Approximate values: calculated results with some random noise added.

Approximate r2SCAN+rVV10 with HSE06 band edges puts the valence band lineup (MoO3 measured from SnS2) for a SnS2/MoO3 heterobilayer (remark: this method failed a lab check: barrier for holes) at -1.95 eV.
Note on a Hg0.6875Cd0.3125S0.8125Se0.1875/ZnTe0.625S0.375 heterostructure, strained to CdS (001): conduction band lineup (ZnS0.375Te0.625 measured from Hg0.6875Cd0.3125S0.8125Se0.1875) with approximate HSE06 + spin-orbit coupling is 1.57 eV.
In approximate HSE06, the E_b for p-type limit, E_F = E_v (positive if bound) associated with a F–H defect pair (F_i–H_i) in diamond cubic Si is -0.24 eV.
As for Mo0.75W0.25S2 on WSSe, the conduction band lineup (Mo0.75W0.25S2 measured from WSSe) with approximate r2SCAN+rVV10 with HSE06 band edges comes out at about -0.99 eV.
Within approximate HSE06, the metastable (0/+) donor level below the conduction band for a vacancy–vacancy defect pair (V_O–V_O) in monoclinic GaInO4Zn (P2/m, an ordered alloy) comes to 0.4 eV.
The approximate r2SCAN+rVV10 with HSE06 band edges number for the conduction band lineup (BN measured from PtSeTe) of a BN/PtSeTe heterobilayer is about 2.51 eV.
In approximate HSE06, the (-/0) acceptor level above the valence band associated with Al on Hf's site next to Sn on Hf's site in monoclinic HfO2 (P21/c) is about 0.41 eV.
For a system consisting of As substituting for Ge or Si at the interface between Si0.5Ge0.5 and the Ge(001) substrate (0.78×10¹⁴ per cm²) (remark: the alloy is an ordered stand-in), the approximate r²SCAN energy of segregation to the interface from within Si0.5Ge0.5 is 0.08 eV.
Within the approximate r²SCAN approximation, the E_rel (lowest found at r = 3.16 Å, q = 0, zero at the nearest pair) for a F–Li defect pair (F_O–Li_Be) in wurtzite BeO (P63mc) takes the value about 0.59 eV.
